Properties predicted by machine learning for materials that may not exist

When the cubic AlP(110)/cubic CdTe(110) interface is calculated with ML-r²SCAN+rVV10 with HSE06 band edges, the VBO (AlP − CdTe) is -0.4 eV.
When the cubic C(110)/orthorhombic Bi2O2S(110) interface is calculated with ML-r²SCAN+rVV10 with HSE06 band edges, the VBO (C − Bi2O2S) is -0.5 eV.
We ran ML-r²SCAN+rVV10 with HSE06 band edges on the rhombohedral Sr2NBr(10-14)/tetragonal AgInSe2(110) interface and found that its VBO (Sr2NBr − AgInSe2) is 0.0 eV.
We ran ML-r²SCAN+rVV10 with HSE06 band edges on the SiO2(110) (I-42d)/SnSe(010) (Cmcm) interface and found that its VBO (SiO2 − SnSe) is -4.5 eV.
When the orthorhombic GeAsSe(001)/rhombohedral SrUO4(11-20) interface is calculated with ML-r²SCAN+rVV10 with HSE06 band edges, the VBO (GeAsSe − SrUO4) is 0.3 eV.
We ran ML-r²SCAN+rVV10 with HSE06 band edges on the rhombohedral KHoS2(0001)/rhombohedral RbLaO2(10-14) interface, coincidence cell 2 (remark: 4f levels left out) and found that its VBO (KHoS2 − RbLaO2) is 0.8 eV.
We ran ML-r²SCAN+rVV10 with HSE06 band edges on the hexagonal K3Bi(0001)/cubic K2Pt(111) interface and found that its VBO (K3Bi − K2Pt) is 0.9 eV.
When Fddd RuAl2(001) on Fm-3m Rb2Te(111) is calculated with ML-r²SCAN+rVV10 with HSE06 band edges, the VBO (RuAl2 − Rb2Te) is 2.2 eV.